Approximate values from a learned model for real and hypothetical materials (not simulated directly).

Mg8Cd7SnO16 (C2/m, No. 12), (0 1 0) facet by ML-DFT (r2SCAN) => valence band maximum below the vacuum level 3.6 eV
AlxGa1−xSb (x = 0.1875)/InxAl1−xSb (x = 0.0625) heterojunction, coherently strained to (001)-oriented GaSb by ML-HSE06+SOC (remark: this method failed a lab check) => valence band step from In0.0625Al0.9375Sb to Al0.1875Ga0.8125Sb 0.3 eV
HfZrC (Pmn21), (120) surface by ML-DFT (r2SCAN) => electron work function 3.5 eV
amorphous Ge52Te35Se13 by ML-r2SCAN+rVV10 (remark: a learned potential made the glass) => energy of formation 0.0 eV atom⁻¹
C24H23NO5S (P1), neutral S vacancy, S-rich by ML-r2SCAN+rVV10 => E_form 1.9 eV
Tl2Zr2SnTe6 (C2/m, No. 12) by ML-hybrid DFT (HSE06) => predicted VBM–CBM gap 0.6 eV
Y2Se3 (Pnma, No. 62), (1 2 1) facet by ML-r2SCAN+rVV10 => valence band maximum below the vacuum level 5.6 eV
Ba2ZnAs2 (010)/tetragonal BaTiO3 (110), fit 3 by ML-r2SCAN+rVV10 with HSE06 band edges => valence band step from BaTiO3 to Ba2ZnAs2 3.2 eV
WB on AlGaN2(0001) by ML-r2SCAN with HSE06 band edges (remark: this method failed a lab check) => n-type barrier height 2.3 eV
InxGa1−xAs (x = 0.5)/GaAs1−xPx (x = 0.4375) heterojunction, coherently strained to (110)-oriented InP by ML-HSE06+SOC (remark: this method failed a lab check) => valence band step from GaAs0.5625P0.4375 to In0.5Ga0.5As 0.0 eV
Li3MgNiCrMo2O8 (C222), (010) surface, from the bulk band edges by ML-r2SCAN+U => valence band maximum below the vacuum level 4.1 eV
Sr8Ag2N (P4/mmm, No. 123) by ML-hybrid DFT (HSE06) => predicted VBM–CBM gap 0.0 eV
Ag2Bi2(SeO3)3Br2 (Cm), Br migration by the vacancy mechanism, charge: -1, path: the easiest by ML-r2SCAN on a learned potential's paths => E_mig 0.7 eV
Ag2AsPSe6 (I23, No. 197) by ML-r2SCAN+rVV10 => G-modulus 9 GPa
InSe (0001) (P-6m2) on an Y5Si3 (0001) substrate by ML-r2SCAN+rVV10 (remark: this method failed a lab check) => work of interfacial separation 2.1 J/m^2
YBiHgO4 (C2/m), In on Hg's site, in the growth that favours it most by ML-r2SCAN with HSE06 band edges (remark: further charges may be stable) => midgap formation energy 0.8 eV
W5Si3/4H-SiC (000-1) stack by ML-r2SCAN with HSE06 band edges (remark: this method failed a lab check) => n-type barrier height 1.5 eV
ordered MoTe0.5S3.5 (P1, No. 1), (2 -1 2) facet by ML-DFT (r2SCAN) => valence band maximum below the vacuum level 5.4 eV
Sc5Rh (C2/m), (20-1) surface by ML-DFT (r2SCAN) => electron work function 3.3 eV
Y (I-43m, No. 217), dilute solid solution of rhodium by ML-DFT (r2SCAN) => solution energy relative to the elemental solute -1.1 eV
Cu2Sb2H2S7 (P3), temperature: 300 by ML-r2SCAN+rVV10 => mean κ_lat at 300 K with no phonon–isotope scattering (r2SCAN phonon BTE) 2.0 W/m-K
LiB20N20 (P2/m, No. 10) by ML-DFT (r2SCAN) => E_form -1.3 eV atom⁻¹
RhTe2 contact to single-layer BiOCl by ML-r2SCAN+rVV10 with HSE06 band edges (remark: this method failed a lab check) => n-type barrier height 0.4 eV
Na2TeO4 (C2/c, No. 15) by ML-DFT (r2SCAN) => m_h* 9 m_e